README: all listed values are machine-learned estimates of what the stated method would give and should not be cited as calculations or measurements. Some random noise has been added.

Going by ML-DFT (r2SCAN), the relaxed work of separation (cost per unit area of detaching the film, with the impurity on the more favourable face) for Pd(111) deposited over 6.6e14 H atoms per square centimetre on Zr-terminated ZrB2(0001) (aluminium diboride type) (remark: not checked against measurements) should be about 3.4 J/m².
The short answer is that the ML-hybrid DFT (HSE06) pairing energy (positive means attraction) for neutral pair from neutral constituents for a Sb–Ag defect pair (Sb$_{\mathrm{Ti}}$–Ag$_{\mathrm{i}}$) in anatase TiO$_{2}$ is 0.2 eV.
The ML-r2SCAN+rVV10 number for the relaxed work of separation of Ag(001) bonded to MgF2(100) (rutile type) with F at 1/3 monolayer coverage in between (remark: this method failed a lab check: a work of adhesion's change between two substrates) is 0.7 J/m².
We consider the NbCr2 (relaxed from COD 1524739)/Si(111) interface with the Cl_i defect (remark: an idealized interface), for which the ML-DFT (r2SCAN) interfacial segregation energy (energy at the preferred interface site, taking the semiconductor interior as zero) is -3.08 eV.
Evaluating the dopant segregation energy for Cu at an interstitial site at the plane of contact between Er5Si3 (Mn5Si3 type) and Ge(100) (remark: an idealized interface) with ML-DFT (r2SCAN) gives -1.7 eV.
The ML-r2SCAN+rVV10 prediction for the work of separation (relaxed, with the impurity staying on whichever surface gives the lower energy) of Be(0001)/B-terminated NbB2(0001) (aluminium diboride type) with 6.9 B atoms per square nanometre between film and substrate (remark: this method has passed no lab check, and failed one on pairs that react) is about 2.02 J/m².
Our ML-DFT (r2SCAN) estimate of the segregation energy (final minus initial energy as the dopant leaves the semiconductor interior for the best interface site) for substitutional N at the Sr5Ge3/Ge(110) interface (remark: an idealized interface) is -2.38 eV.
With ML-DFT (r2SCAN), the interfacial segregation energy (energy at the preferred interface site, taking the semiconductor interior as zero) for an interstitial N atom at the Si(100) face beneath a layer of a-Mg0.8Al0.2O1.1 (remark: an idealized interface; a learned potential made the glass) is -0.9 eV.
In the ML-hybrid DFT (HSE06) description of a defect pair of boron at the lanthanum position and platinum at the aluminum position (B(La)–Pt(Al)) in rhombohedral LaAlO3, the pair binding energy (energy cost of separating the pair) for neutral pair from neutral constituents is about 0.3 eV.
In ML-hybrid DFT (HSE06), the pair binding energy (neutral defects, positive if bound) associated with an Ag interstitial defect complexed with a Zn interstitial defect in baddeleyite (zirconium dioxide) is about 0.5 eV.
Our ML-DFT (r2SCAN) estimate of the minimum segregation energy (interface minus semiconductor interior, at the most favourable site) for an interface between NbGe2 and Si(111) containing Au at an interstitial site (remark: an idealized interface) is -2.0 eV.
The Eb for neutral defects (energy released on pairing) obtained with ML-hybrid DFT (HSE06) for a Bi_Ge-Pt_Ge pair in zinc-blende Si₀.₅Ge₀.₅ (alloy with ordered site occupancy) is about 1.2 eV.
For Li at an interstitial site at the Ge(100) face beneath a layer of ScRu (remark: an idealized interface), ML-DFT (r2SCAN) gives the segregation energy (energy change on moving the dopant from inside the semiconductor to its most stable interface site) as -0.7 eV.
ML-hybrid DFT (HSE06) predicts the sequential binding energy (energy with which the preformed neutral cluster holds one further neutral interstitial) for the C interstitial attached to a monovacancy with three Be substituted in its first shell in Si to be about 3.5 eV.
The ML-hybrid DFT (HSE06) data give the E_b for neutral pair from neutral constituents (isolated defects minus complex) for the Mn(i)–O(i) complex in MgO as 5.7 eV.
Modelling a complex of B at an interstitial site and Pd at an interstitial site in cubic zinc(II) selenide with ML-hybrid DFT (HSE06), one finds that the binding energy of the complex for neutral defects (positive = bound) is about 1.95 eV.
Modelling Mg substituting for Si at the buried interface of NbAu2 (relaxed from COD 1510446)-covered Si(100) (remark: an idealized interface) with ML-DFT (r2SCAN), one finds that the solute segregation energy (energy with the dopant at its preferred interface site less that with it in the semiconductor) is about -3.2 eV.
